Machine-learning estimates for possibly hypothetical materials (not simulated directly).

1. Ba4GaGe2SbO10 [P21]: ML-DFT (r2SCAN) AU 0.35
2. BiMgAuSe3 [P21/m]: ML-r2SCAN+rVV10 AU 2.9
3. Zn7Mg3 [C2/m]: ML-DFT (r2SCAN) AU 11.4
4. C6H4BrCu2N5 [Cc]: ML-r2SCAN+rVV10 AU 1.94
5. Ni2PdPtCo2 [P4mm]: ML-DFT (r2SCAN) AU 1.01
6. Zn2GaCr3S8 [R-3m]: ML-r2SCAN+rVV10 AU 0.34
7. La3Y3Mg19Pt19 [C2/m]: ML-DFT (r2SCAN) AU 0.38
8. AlHoHf2 [P4mm]: ML-DFT (r2SCAN) AU 1.13
9. BaNi2Ge [P63/mmc]: ML-DFT (r2SCAN) AU 3.5
10. Sr2YCu3O6 [P-1]: ML-DFT (r2SCAN) AU 1.82
11. CaRu4Ge6 [I-42m]: ML-DFT (r2SCAN) AU 0.191
12. BaPdAsO6 [P312]: ML-DFT (r2SCAN) AU 1.22
13. SrNi2Mg3 [Cmcm]: ML-DFT (r2SCAN) AU 0.86
14. RhLa2Ni2 [Cmmm]: ML-DFT (r2SCAN) AU 1.71
15. Mn2Cu2Tc2Sn2O13 [C2/c]: ML-r2SCAN+U AU 0.39
16. CaRh2GaSn [P4/nmm]: ML-DFT (r2SCAN) AU 0.285
17. BiNiB2O8 [P-3m1]: ML-r2SCAN+U AU 1.29
18. Sr2Zr2Pa4Mn8Al3 [Pmm2]: ML-DFT (r2SCAN) AU 0.31
19. Ca2Cu2O3 [C2/m]: ML-DFT (r2SCAN) AU 1.88
20. PdGeSeS2 [C2/m]: ML-r2SCAN+rVV10 AU 4.8
21. Ba2Nb2V6MoO21 [Pmmm]: ML-r2SCAN+U AU 0.44
22. PGeSe [Pbca]: ML-DFT (r2SCAN) AU 2.53
23. LaCaNi [P-6m2]: ML-r2SCAN+rVV10 AU 0.86
24. Ta3P6CoO24 [R3]: ML-DFT (r2SCAN) AU 1.45